Estimates for ideal, clean interfaces

Calculations on an Au(111)/MgF₂(101) stack with ML-estimated r2SCAN+rVV10 (remark: this method failed a lab check: a work of adhesion's change between two substrates) yield a work of separation W_sep of 0.5 J m-2. Calculations on bcc Na(110) on top of α-CdP₂(100) with ML-estimated r2SCAN+rVV10 (remark: this method failed a lab check: work of separation) yield a work of separation W_sep of 0.9 J m-2. Calculations on I4/mcm Fe2B(211) on R-3m Bi(01-12) with ML-estimated r2SCAN+rVV10 yield a work of separation W_sep of 2 J m-2. Calculations on hexagonal Ho(0001) on top of orthorhombic Ta₅B₆(010) with ML-estimated r2SCAN+rVV10 yield a work of separation W_sep of 4.2 J m-2. With ML-estimated r2SCAN+rVV10, we obtain for monoclinic CoGe(001) on top of cubic SnF₃(110) (remark: this method failed a lab check: work of separation) a work of separation W_sep of 1.3 J m-2. Calculations on C2/c Ta6S(001) on R-3m RbSmO2(10-14) with ML-estimated r2SCAN+rVV10 (remark: this method failed a lab check: work of separation) yield a work of separation W_sep of 1.5 J m-2. Calculations on δ-NbN(100) on top of cubic TiW(110) [bcc (110)] with ML-estimated r2SCAN+rVV10 yield a work of separation W_sep of 3.3 J m-2. Calculations on rhombohedral SrCN₂(011̄2) on top of orthorhombic CaZrO₃(100) with ML-estimated r2SCAN+rVV10 yield a work of separation W_sep of 1.3 J m-2. Calculations on cubic LuPd(110) on top of cubic CoGa(110) with ML-estimated r2SCAN+rVV10 yield a work of separation W_sep of 3 J m-2. Calculations on a RuAl(110)/PdSi(111) stack with ML-estimated r2SCAN+rVV10 (remark: this method has passed no lab check, and failed one on pairs that react) yield a work of separation W_sep of 3.6 J m-2. Calculations on tetragonal NbAs(001) on top of hexagonal MoC(112̄0) with ML-estimated r2SCAN+rVV10 yield a work of separation W_sep of 4.7 J m-2. Calculations on L12 ThRh₃(111) on top of rhombohedral Bi₂GeTe₄(0001) with ML-estimated r2SCAN+rVV10 (remark: this method failed a lab check: work of separation) yield a work of separation W_sep of 1.8 J m-2. Calculations on I-42d CuGaS2(110) on F-43m InAs(110) with ML-estimated r2SCAN+rVV10 yield a work of separation W_sep of 0.5 J m-2. Calculations on orthorhombic BaAg₂(011) on top of hexagonal BaNiO₃(101̄0) with ML-estimated r2SCAN+rVV10 (remark: this method failed a lab check: work of separation) yield a work of separation W_sep of 1.8 J m-2. Calculations on P63/mmc Hf(10-10) on P6/mmm YGa2(11-20) with ML-estimated r2SCAN+rVV10 yield a work of separation W_sep of 3.1 J m-2. Calculations on Pnma YScO3(100) on F-43m GaAs(110) with ML-estimated r2SCAN+rVV10 yield a work of separation W_sep of 1.3 J m-2.